Estimates, from a fitted model

Columns: ML-estimated bulk modulus [GPa]; ML-estimated coefficient of thermal conductivity [W/(m K)]; ML-estimated formation enthalpy [eV/atom]; ML-estimated elastic modulus [GPa]; ML-estimated Debye θ [K]
Hf1 Nb1 Sc1 Ti1 [Im-3m] | 90 17.8 -0.04 84 228
H1 O2 V1 | 130 8.2 -2.0 178 592
As2 Cs2 Ni1 | 21 0.98 -0.53 25.9 143
K1 O6 Ta2 [Fd-3m] | 160 3.35 -3.0 219 404
O9 Rh4 Sb2 | 150 5.3 -1.2 149 369
Ca1 O5 Rb2 S1 | 45 1.28 -2.4 56 318
LiGaH4 | 10 3.40 -0.14 18.3 294
CuH7C6N4 | 14 2.74 0.09 20.5 298